This document contains no calculations or measurements, only machine-learned estimates of what each named method would give. Some random noise has been added.

Question: For Bi on Si's site next to Re on Si's site in diamond cubic Si (Fd-3m), what is the E_b (neutral pair from neutral constituents, isolated defects minus complex) in ML-HSE06? Answer: about 0.8 eV.
For a Cr_i-C_Si pair in Si-I, ML-HSE06 gives the binding energy (neutral defects, isolated defects minus complex) as 0.0 eV.
We report the ML-HSE06 full dissociation energy (cost of separating the cluster into a vacancy and individual dopants, all neutral) for the SNV complex in Ge as 4.1 eV.
We report the ML-HSE06 pair binding energy for neutral defects (energy released on pairing) for the Cu_Ge–Bi_Si pair in zinc-blende SiGe (ordered arrangement of the alloy atoms) as 1.6 eV.
As for a Fe-vacancy complex (VGe–FeGe) in Ge, the complex binding energy for neutral defects (energy cost of separating the pair) with ML-HSE06 comes out at 1.7 eV.
In this work, the Eb (positive means attraction) for neutral defects for interstitial Co next to interstitial Nb in zinc-blende SiGe (F-43m, an ordered alloy) at the ML-HSE06 level is 1.4 eV.
Within the ML-HSE06 approximation, the total neutral-cluster binding energy for the Zn2SV complex in diamond-cubic Ge (No. 227) takes the value 4.1 eV.
The ML-HSE06 result for the Eb (> 0 is attractive) for neutral defects of the complex formed by silicon-site fluorine and silicon-site vanadium in zinc-blende Si0.5Ge0.5 (ordered alloy structure) is about 0.5 eV.
For the binding energy (positive if they attract) (between neutral defects) of the Ga–Ru complex (Ga_Ge–Ru_Si) in zinc-blende SiGe (atomically ordered alloy), ML-HSE06 yields about 0.3 eV.
Based on ML-HSE06, the binding energy E_b for neutral pair from neutral constituents (> 0 is attractive) for the C_Si-Cr_Si complex in diamond cubic Si (Fd-3m, cubic) is estimated at about 0.6 eV.
Note that the ML-HSE06 total vacancy-dopant binding energy for the vacancy-centred AsSV cluster in diamond cubic Si (remark: all defects neutral) is 4.6 eV.
For a system consisting of a Mn–Sb defect pair (MnSi–SbSi) in diamond cubic elemental silicon (Fd3̄m), the ML-HSE06 complex binding energy for neutral defects (isolated defects minus complex) is 1.7 eV.
